# Neural-network predictions

Calculations on BeSrBa2O4 in P21/c, no. 14 with ML-r2SCAN meta-GGA (remark: without LO-TO splitting) yield a highest Γ-point phonon frequency of 798 cm-1.
Calculations on YLa2B7O15 in P1, no. 1 with ML-r2SCAN meta-GGA (remark: without LO-TO splitting) yield a highest Γ-point phonon frequency of 1460 cm-1.
With ML-r²SCAN+rVV10, we obtain for Ho3GaS6 in Cmc21 (remark: without LO-TO splitting) a highest Γ-point phonon frequency of 385 cm-1.
With ML-HSE06 hybrid DFT, we obtain for Pb3Dy14Se24 in C2 (remark: without LO-TO splitting) a highest Γ-point phonon frequency of 206 cm-1.
With ML-r2SCAN meta-GGA, we obtain for PbAsF5 in Pbcm (remark: without LO-TO splitting) a highest Γ-point phonon frequency of 590 cm-1.
With ML-HSEsol, we obtain for BeCd3O4 in P-43m, no. 215 (remark: without LO-TO splitting) a highest Γ-point phonon frequency of 664 cm-1.
With ML-r²SCAN+rVV10, we obtain for HgCdS2 in P3m1 (remark: without LO-TO splitting) a highest Γ-point phonon frequency of 285 cm-1.
Calculations on AgW31 in Fm-3m, no. 225 with ML-r2SCAN meta-GGA (remark: without LO-TO splitting) yield a highest Γ-point phonon frequency of 239 cm-1.
With ML-r²SCAN+U, we obtain for Pa4W5O25 in I-4 (remark: without LO-TO splitting) a highest Γ-point phonon frequency of 1002 cm-1.
With ML-r2SCAN meta-GGA, we obtain for SrBaP2O7 in Pmmm, no. 47 (remark: without LO-TO splitting) a highest Γ-point phonon frequency of 1188 cm-1.
With ML-r²SCAN+U+rVV10, we obtain for Mn8Ba4Te7SeO4 in Pmmn, no. 59 (remark: without LO-TO splitting) a highest Γ-point phonon frequency of 554 cm-1.
Calculations on GaSc3Cu4O8 in P63/mmc, no. 194 with ML-r2SCAN meta-GGA (remark: without LO-TO splitting) yield a highest Γ-point phonon frequency of 763 cm-1.
Calculations on Al4CuAgP2S4 in I-4m2 with ML-r2SCAN meta-GGA (remark: without LO-TO splitting) yield a highest Γ-point phonon frequency of 500 cm-1.
With ML-r²SCAN+rVV10, we obtain for MoHf2O7 in P21, no. 4 (remark: without LO-TO splitting) a highest Γ-point phonon frequency of 942 cm-1.
Calculations on CdBa3O4 in C2/m, no. 12 with ML-r²SCAN+U (remark: without LO-TO splitting) yield a highest Γ-point phonon frequency of 470 cm-1.
With ML-r²SCAN+U, we obtain for beta-GaNaO2 (remark: without LO-TO splitting) a highest Γ-point phonon frequency of 722 cm-1.
With ML-r²SCANh, we obtain for CdCa9O10 in Cmmm, no. 65 (remark: without LO-TO splitting) a highest Γ-point phonon frequency of 505 cm-1.
With ML-r2SCAN meta-GGA, we obtain for ZrOS in P4/nmm, no. 129 (remark: without LO-TO splitting) a highest Γ-point phonon frequency of 562 cm-1.
With ML-r²SCAN+rVV10, we obtain for CaMg5Bi4 in P-3m1 (remark: without LO-TO splitting) a highest Γ-point phonon frequency of 245 cm-1.
Calculations on Ag2Cu3CdLa3C2O12 in P-1, no. 2 with ML-r2SCAN meta-GGA (remark: without LO-TO splitting) yield a highest Γ-point phonon frequency of 1425 cm-1.
Calculations on wurtz-stannite MnCu2SiS4 with ML-r2SCAN meta-GGA (remark: without LO-TO splitting) yield a highest Γ-point phonon frequency of 511 cm-1.
With ML-r2SCAN meta-GGA, we obtain for Sn3TiBa4O12 in P4/mmm, no. 123 (remark: without LO-TO splitting) a highest Γ-point phonon frequency of 758 cm-1.
With ML-r2SCAN meta-GGA, we obtain for Ni6Y2Zn4O13 in Pmmm, no. 47 (remark: without LO-TO splitting) a highest Γ-point phonon frequency of 630 cm-1.
Calculations on HfBa4N4 in P-1, no. 2 with ML-r2SCAN meta-GGA (remark: without LO-TO splitting) yield a highest Γ-point phonon frequency of 660 cm-1.